At the ML-r2SCAN level, NiCa3Sr (Pmn2_1) shows a bulk resistivity at room temperature of 33.7 uOhm cm.
At the ML-PBEsol + spin-orbit coupling level, BiGa4Ag (C2/m) shows a bulk resistivity at room temperature of 31.6 uOhm cm.
At the ML-PBEsol level, WGa4 (I4/m) shows a bulk resistivity at room temperature of 38.7 uOhm cm.
At the ML-r2SCAN level, Nb3Mn4Ti6Ge2B6 (P4/mbm) shows a bulk resistivity at room temperature of 58 uOhm cm.
At the ML-r2SCAN level, Ni5AlAs (P4/mmm) shows a bulk resistivity at room temperature of 16.1 uOhm cm.
At the ML-r2SCAN level, Sn8FeV7Nb16 (Ama2) shows a bulk resistivity at room temperature of 207 uOhm cm.
At the ML-PBEsol level, EuNaSe2 (R-3m) shows a bulk resistivity at room temperature of 71 uOhm cm.
At the ML-r2SCAN level, Al4GaPt3Sr2 (P-4m2) shows a bulk resistivity at room temperature of 29.2 uOhm cm.
At the ML-PBEsol + spin-orbit coupling level, Pu3Te2Se (P-3m1) shows a bulk resistivity at room temperature of 85 uOhm cm.
At the ML-r2SCAN level, Pt9Co3Fe4 (Cmm2) shows a bulk resistivity at room temperature of 11.2 uOhm cm.
According to ML-r2SCAN, AuCr3S (Cmcm) has a bulk resistivity at room temperature of 75 uOhm cm.
At the ML-r2SCAN level, PdAgAl7Y2 (P4/mmm) shows a bulk resistivity at room temperature of 15.7 uOhm cm.
At the ML-PBEsol level, Pd4Ni5 (I4/mmm) shows a bulk resistivity at room temperature of 3.12 uOhm cm.
At the ML-r2SCAN level, VMn2O6 (P6/mmm) shows a bulk resistivity at room temperature of 50 uOhm cm.
At the ML-r2SCAN level, GaTb2Sb4 (P-4m2) shows a bulk resistivity at room temperature of 26.8 uOhm cm.
At the ML-r2SCAN level, AlGaCa2 (Cmcm) shows a bulk resistivity at room temperature of 49 uOhm cm.
According to ML-r2SCAN, ZnSrGe (P6_3/mmc) has a bulk resistivity at room temperature of 72 uOhm cm.
At the ML-r2SCAN level, Fe2TaHf (Fm-3m) shows a bulk resistivity at room temperature of 16.1 uOhm cm.
According to ML-r2SCAN, PtIn2La (C2/m) has a bulk resistivity at room temperature of 49 uOhm cm.
According to ML-r2SCAN, Th2NiC2 (I4/mmm) has a bulk resistivity at room temperature of 31.1 uOhm cm.
According to ML-r2SCAN, HfTa2Ir2 (I4/mmm) has a bulk resistivity at room temperature of 18.8 uOhm cm.
According to ML-r2SCAN, Y3Sb2Te (P-3m1) has a bulk resistivity at room temperature of 22.1 uOhm cm.
At the ML-PBEsol + spin-orbit coupling level, GaTa3 (I-43m) shows a bulk resistivity at room temperature of 146 uOhm cm.
At the ML-r2SCAN level, Cr3Al4Nd3LaSi9 (Pmmm) shows a bulk resistivity at room temperature of 75 uOhm cm.